Estimates, from a fitted model

Columns: ML-estimated Debye temperature [K]; ML-estimated bulk modulus [GPa]
Ba$_2$Se$_4$Ti: 179 30
SrPdZr3: 226 65
InIr: 228 180
Na1.03Al0.98Si0.97Ga0.014: 375 41
Os$_{0.1}$Pt$_{0.9}$S$_{1.92}$: 240 52
B$_4$O$_3$Ir: 505 170
AgCe5Pb3: 146 47
Sr$_{0.985}$Ba$_{0.0069}$Ca$_{0.0001}$VO$_{2.91}$: 585 180
CoGePt: 271 210
Ru$_2$HoGeC: 322 170
IrFe$_3$Ge: 306 180
GaSb$_{0.2}$As$_{0.8}$: 321 70
NdRh0.45Ir0.55Ge (#62): 270 120
ReFe$_5$CeB$_8$: 584 230
Zr$_2$BaAs$_2$O: 261 80
LuTlAu4: 152 110